Machine-learning estimates, not calculations

At the estimated HSE06 level, F on S's site next to Lu on Zn's site in zinc-blende ZnS shows a binding energy associated with F_S(-1) + Lu_Zn(+1) → F_S–Lu_Zn(0) of 1.44 eV.

According to ML-estimated HSE06, Re on Hf's site next to W on Hf's site in HfO2 in Pca21 has a binding energy (positive if they attract) (Re_Hf(-1) + W_Hf(0) → Re_Hf–W_Hf(-1)) of 0.38 eV.

According to estimated HSE06, the Ga_Zn-Sn_Zn complex in B4 ZnO has an equilibrium binding energy at mid-gap of -0.85 eV.

At the ML-predicted HSE06 level, the As_N-F_O pair in Si2N2O in Cmc21 shows a complex binding energy for total charge -1 of 0.75 eV.

According to surrogate HSE06, the B_Hf-Li_i pair in HfZrO4 in Pc (an ordered alloy) has a neutral binding energy of 5.47 eV.

At the estimated HSE06 level, a complex of Si on the W sublattice and substitutional Te on the S site at nearest-neighbour separation in tungstenite (WS2) in P63/mmc shows a binding energy (attraction positive) for Si_W(0) + Te_S(0) → Si_W–Te_S(0) of 0.28 eV.

According to surrogate HSE06, the V_Si-Be_i pair in β-Si3N4 has a complex binding energy with E_F at the valence band's top of 2.49 eV.

According to ML-HSE06, the 1NN complex of In at a site normally held by Mg with an extra H atom between lattice sites in rock-salt MgO has a binding energy of the +2 complex of -0.49 eV.

At the estimated HSE06 level, La on the Be site paired with Sb substituting for Be in wurtzite BeO shows a binding energy in the neutral charge state of 3.07 eV.

At the ML-predicted HSE06 level, the Mg_Al-Nb_Al complex in wurtzite AlN shows a pair binding energy (Mg_Al(-1) + Nb_Al(0) → Mg_Al–Nb_Al(-1)) of 0.11 eV.

According to ML-estimated HSE06, one Sr atom in place of a host Zr atom and Ta on the Zr sublattice on neighbouring sites in monoclinic ZrO2 in P21/c has a complex binding energy with E_F at the conduction band's bottom of 0.13 eV.

According to estimated HSE06, chlorine substituting for sulfur paired with interstitial fluorine in 2H-MoS2 in P63/mmc has a binding energy at E_F = the valence band's top of 0.73 eV.